Task: estimate the ML-r2SCAN meta-GGA result for a RuTa electrode on a-SiO2 (remark: a learned potential made the glass; this method failed a lab check).
Answer: Φm,eff 4.14 eV

Q: What does an ML model of a dielectric-dependent hybrid + SOC give for the CaSnO3/LaScO3 heterojunction on a (001) KTaO3 substrate (remark: this method failed a lab check)?
A: The barrier height for electrons going from CaSnO3 to LaScO3 is 2.23 eV.

Q: What does ML-r2SCAN meta-GGA give for tetragonal RhZnVSc3C3 in P4mm, #99?
A: The bulk modulus K is 150 GPa.

Q: What does ML-r2SCAN+U+rVV10 give for monoclinic BeS2O8 in C2/m, #12 (remark: without LO-TO splitting)?
A: The highest phonon wavenumber at q = 0 (without LO–TO splitting) is 1455 cm^-1.

Q: What does ML-HSE06 + SOC give for the Ge/Si0.46875Ge0.40625Sn0.125 heterojunction on a (110) ZnSe substrate (remark: this method failed a lab check)?
A: The barrier height for holes going from Ge to Si0.46875Ge0.40625Sn0.125 is 0.15 eV.

Q: What does ML-HSE06 hybrid DFT give for tetragonal AlLa2CaO4N in I4/mcm, #140?
A: The formation energy is -2.87 eV atom⁻¹.

Q: What does ML-r2SCAN+rVV10 give for the (1-11) surface of triclinic Al5GaZn4S12 in P1, #1?
A: The surface energy γ is 0.69 J m⁻².

Task: estimate the ML-HSE06 + SOC result for the ZnO/In0.125Al0.25Ga0.625N heterojunction on a (0001) GaN substrate (remark: this method failed a lab check).
Answer: barrier height for electrons going from ZnO to In0.125Al0.25Ga0.625N 0.28 eV

Q: What does ML-r2SCAN+rVV10 with HSE06 band edges give for monoclinic LuTaO4 (010) contacted by tetragonal CoGa3 (001) (remark: this method failed a lab check)?
A: The electron injection barrier is 0.86 eV.

Q: What does ML-r2SCAN+rVV10 give for orthorhombic TaScC in Pmmn, #59?
A: The bulk modulus K is 139 GPa.

Task: estimate the ML-r2SCAN meta-GGA result for a neutral boron vacancy in hexagonal GaB2 in P6/mmm, #191 (boron-rich environment).
Answer: formation energy 0.47 eV

Task: estimate the ML-r2SCAN meta-GGA result for the (001) surface of triclinic Tm2B3C6N3 in P-1, #2 (remark: 4f levels left out).
Answer: valence band maximum below the vacuum level 4.63 eV

Q: What does ML-r2SCAN+rVV10 give for amorphous In48Mg40Mo12 oxide (remark: a learned potential made the glass)?
A: The Young's modulus (Y) is 107 GPa.

Task: estimate the ML-HSE06 hybrid DFT result for monoclinic LiSbSeS in Cc, #9.
Answer: predicted band-gap energy 1.44 eV

Task: estimate the ML-HSE06 + SOC result for InP/In0.3125Al0.6875As on In0.125Al0.875As(001) (remark: this method failed a lab check).
Answer: barrier height for holes going from InP to In0.3125Al0.6875As -0.06 eV

Task: estimate the ML-r2SCAN with HSE06 band edges result for a carbon substitutional on nitrogen in tetragonal ZrBaN2 in P4/nmm, #129 (in the growth environment that most promotes this defect) (remark: further charges may be stable).
Answer: formation energy (EF = Eg/2) 1.81 eV

Q: What does ML-r2SCAN+rVV10 give for As9H7CsRhF4N7 in P21/m?
A: The hole effective mass mh* is 5.1 m₀.

Q: What does ML-r2SCAN, quasi-harmonic to first order give for orthorhombic CaB2C14 in Cmmm, #65?
A: The αV/3 at 300 K (r2SCAN) is 3.7 ppm/°C.

Q: What does ML-r2SCAN meta-GGA give for the (100) surface of tetragonal WPdLi2S4 in P-42m, #111?
A: The valence band maximum below the vacuum level is 4.20 eV.

Task: estimate the ML model of a dielectric-dependent hybrid + SOC result for the Na0.5K0.5TaO3/SrHfO3 heterojunction on a (001) Ba0.5Sr0.5ZrO3 substrate (remark: this method failed a lab check).
Answer: barrier height for holes going from K0.5Na0.5TaO3 to SrHfO3 0.57 eV

Q: What does ML-DD-RSH-CAM give for silicon on the oxygen site in tetragonal SnCaSi4O10 in P4/ncc, #130 (remark: further charges may be stable)?
A: The (+/0) level relative to the valence band maximum is 3.02 eV.

Q: What does ML-r2SCAN meta-GGA give for NbPtSi on InAlAs2(110)?
A: The energy per unit interface area is 1.22 J m⁻².

Task: estimate the ML-HSE06 hybrid DFT result for trigonal Mo2RbK3O8 in P-3m1, #164.
Answer: ε_inf 2.57

Q: What does ML-r2SCAN meta-GGA give for a neutral Y vacancy in YIrSn in P63/mmc (Y-rich)?
A: The formation energy is 3.51 eV.